Estimated by a model fitted to DFT

According to ML-HSE06, a complex of substitutional indium on the carbon sublattice and nickel on the carbon site in 4H-SiC (P63mc) has a complex binding energy with E_F at the valence band's top of 0.28 eV.
At the surrogate HSE06 level, In on Zr's site next to Te on O's site in m-ZrO2 shows a binding energy (positive if they attract) (In_Zr(-1) + Te_O(0) → In_Zr–Te_O(-1)) of 0.64 eV.
According to ML-r2SCAN, Se_Ti bound to a nearest-neighbour Ti vacancy in Ti (hcp) has an energy barrier for diffusion (excluding formation) of 1.01 eV.
At the ML-predicted HSE06 level, interstitially diffusing F [+1] in SiO2 (P3221) (α-quartz) shows a kinetic barrier to long-range diffusion of 1.68 eV.
According to ML-HSE06, substitutional Mn on the Al site and B at a site normally held by Al on neighbouring sites in sapphire (Al2O3) has a pair binding energy (B_Al(0) + Mn_Al(-1) → B_Al–Mn_Al(-1)) of 0.38 eV.
At the ML-estimated HSE06 level, As on In's site next to Si on In's site in InGaZnO4 (P2/m) (an ordered alloy) shows a binding energy in the neutral charge state of 0.33 eV.
According to ML-predicted HSE06, Si on O's site next to W on Hf's site in monoclinic HfO2 (remark: shallow levels aren't counted) has a ε(+2/0) above the valence band maximum of 2.69 eV.
According to estimated HSE06, As on Ga's site next to Hf on Ga's site in wurtzite GaN (remark: shallow levels aren't counted) has an energy of the +3/+1 transition below the conduction band bottom of 1.32 eV.
According to surrogate HSE06, Be substituting for Al paired with Ta replacing an Al atom in wurtzite AlN (remark: shallow levels aren't counted) has a transition level above valence band (+1/0) of 4.08 eV.
At the ML-estimated HSE06 level, the Mn_La-N_O complex in rhombohedral LaAlO3 (remark: shallow levels aren't counted) shows a +5/+4 thermodynamic level (from VBM) of 0.2 eV.
At the estimated HSE06 level, the C_B-Li_B complex in cubic BN shows a reaction energy gain for C_B(+1) + Li_B(-2) → C_B–Li_B(-1) of 1.88 eV.
At the ML-HSE06 level, a nearest-neighbor pair of an extra, interstitial Ni atom and a Hf_Ca substitution in alpha-CaF2 shows a neutral binding energy of 0.81 eV.
At the ML-predicted HSE06 level, a F interstitial defect adjacent to a vanadium interstitial defect in diamond cubic elemental silicon (Fd-3m, #227) (remark: shallow levels aren't counted) shows a transition level above valence band (+2/+1) of 0.05 eV.
According to estimated r2SCAN, the Sb_Ti-V_Ti pair in TiSi2 (Fddd) (C54) has a migration enthalpy of 4.08 eV.